Machine-learning estimates, not calculations

Compound & Functional & Remark & Result \\
\hline
cubic DyNiSb (110) with a cubic PrMg2 (110) overlayer & ML-estimated r2SCAN+rVV10 & this method failed a lab check: work of separation & work per unit area to separate the interface into two free surfaces 2.1 J/m2 \\
cubic Mg2Sn (111) with an orthorhombic Sr2Si (010) overlayer & ML-estimated r2SCAN+rVV10 & - & work per unit area to separate the interface into two free surfaces 1.2 J/m2 \\
orthorhombic CaTi2O4 (021) with an orthorhombic NiSi (001) overlayer & ML-estimated r2SCAN+rVV10 & - & work per unit area to separate the interface into two free surfaces 2.9 J/m2 \\
tetragonal InGaP2 (112) [zincblende (110)] with a cubic Pt (100) overlayer & ML-estimated r2SCAN+rVV10 & this method failed a lab check: work of separation & work per unit area to separate the interface into two free surfaces 3.5 J/m2 \\
trigonal Ni2In3 (10-10) with a cubic Cr (110) overlayer & ML-estimated r2SCAN+rVV10 & - & work per unit area to separate the interface into two free surfaces 3.2 J/m2 \\
C2/m HgCdO2(11-1) on P-421m BaS3(001) & ML-estimated r2SCAN+rVV10 & - & work per unit area to separate the interface into two free surfaces 0.5 J/m2 \\
cubic Li2S (111) with a cubic ThRh3 (100) overlayer & ML-estimated r2SCAN+rVV10 & this method failed a lab check: work of separation & work per unit area to separate the interface into two free surfaces 1.3 J/m2 \\
monoclinic BiVO4 (010) with a hexagonal LaCu2 (0001) overlayer & ML-estimated r2SCAN+rVV10 & this method failed a lab check: work of separation & work per unit area to separate the interface into two free surfaces 2.4 J/m2 \\
cubic TiW (110) [bcc (110)] with a cubic Pd (100) overlayer & ML-estimated r2SCAN+rVV10 & - & work per unit area to separate the interface into two free surfaces 5.3 J/m2 \\
rock salt-type SrO (110) with a Rh (001) overlayer & ML-estimated r2SCAN+rVV10 & this method failed a lab check: a work of adhesion's change between two substrates & reversible work per unit area to separate the interface into two free surfaces 1.7 J/m2 \\
cubic RuSe2 (100) with a cubic TbHg (100) overlayer & ML-estimated r2SCAN+rVV10 & this method failed a lab check: work of separation & work per unit area to separate the interface into two free surfaces 3.2 J/m2 \\
Pa-3 PdAs2(110) on Cmc21 BaZnF4(010) & ML-estimated r2SCAN+rVV10 & this method failed a lab check: work of separation & work per unit area to separate the interface into two free surfaces 0.5 J/m2 \\
cubic Ni (100) with a cubic Ag (111) overlayer & ML-estimated r2SCAN+rVV10 & - & work per unit area to separate the interface into two free surfaces 3.1 J/m2 \\
Fddd TiSi2(010) on R-3 MgPdF6(0001) & ML-estimated r2SCAN+rVV10 & this method failed a lab check: work of separation & work per unit area to separate the interface into two free surfaces 4.1 J/m2 \\
rhombohedral RbTmO2 (0001) with a cubic Mg2GeO4 (111) overlayer & ML-estimated r2SCAN+rVV10 & - & work per unit area to separate the interface into two free surfaces 0.7 J/m2 \\
CrB-type VB (111) with a V (110) overlayer & ML-estimated r2SCAN+rVV10 & this method has passed no lab check, and failed one on pairs that react & reversible work per unit area to separate the interface into two free surfaces 5.4 J/m2 \\
tetragonal Mo2B (001) with a hexagonal HfB2 (11-20) overlayer & ML-estimated r2SCAN+rVV10 & - & work per unit area to separate the interface into two free surfaces 4.9 J/m2 \\
I41/amd Sn(100) on Pm-3m ScPt3(100) & ML-estimated r2SCAN+rVV10 & - & work per unit area to separate the interface into two free surfaces 3.1 J/m2 \\
C2/m CoGe(001) on Fm-3m ThO2(111) & ML-estimated r2SCAN+rVV10 & this method failed a lab check: work of separation & work per unit area to separate the interface into two free surfaces 1.6 J/m2 \\
orthorhombic Bi2GeO5 (100) with a tetragonal Nb5Te4 (100) overlayer & ML-estimated r2SCAN+rVV10 & this method failed a lab check: work of separation & work per unit area to separate the interface into two free surfaces 0.3 J/m2 \\
hexagonal SrAg5 (0001) with a cubic YB6 (111) overlayer & ML-estimated r2SCAN+rVV10 & - & work per unit area to separate the interface into two free surfaces 1.6 J/m2 \\
tetragonal Cu2ZnSnSe4 (100) with a hexagonal Mg (0001) overlayer & ML-estimated r2SCAN+rVV10 & this method failed a lab check: work of separation & work per unit area to separate the interface into two free surfaces 1.3 J/m2 \\
tetragonal TiGa3 (112) with a monoclinic NbTe2 (10-1) overlayer & ML-estimated r2SCAN+rVV10 & - & work per unit area to separate the interface into two free surfaces 0.9 J/m2 \\
P6/mmm LaCu2(0001) on P3112 V6C5(0001) & ML-estimated r2SCAN+rVV10 & - & work per unit area to separate the interface into two free surfaces 3.7 J/m2 \\
P6322 Ni3N(0001) on C2/c ZrMo2O8(20-1) & ML-estimated r2SCAN+rVV10 & this method failed a lab check: work of separation & work per unit area to separate the interface into two free surfaces 1.6 J/m2 \\
hexagonal Co (10-10) with an orthorhombic CrB (111) overlayer & ML-estimated r2SCAN+rVV10 & - & work per unit area to separate the interface into two free surfaces 4.4 J/m2 \\
monoclinic Cu6Sn5 (100) with an orthorhombic LaRh (010) overlayer & ML-estimated r2SCAN+rVV10 & - & work per unit area to separate the interface into two free surfaces 1.9 J/m2 \\
P4/mmm FeNi(001) on Fm-3m HfO2(110) & ML-estimated r2SCAN+rVV10 & this method failed a lab check: work of separation & work per unit area to separate the interface into two free surfaces 2.1 J/m2 \\
P21/c SrBiO3(010) on F-43m SiC(110) & ML-estimated r2SCAN+rVV10 & - & work per unit area to separate the interface into two free surfaces 2.8 J/m2 \\
cubic Al (111) with a trigonal Co2AlSi2 (01-11) overlayer & ML-estimated r2SCAN+rVV10 & - & work per unit area to separate the interface into two free surfaces 2.4 J/m2 \\
P63mc AlN(10-10) on Pnma SrCaSn(100) & ML-estimated r2SCAN+rVV10 & - & work per unit area to separate the interface into two free surfaces 1.4 J/m2 \\
cubic Pd (110) with a hexagonal PdTe (10-11) overlayer & ML-estimated r2SCAN+rVV10 & - & work per unit area to separate the interface into two free surfaces 2.8 J/m2 \\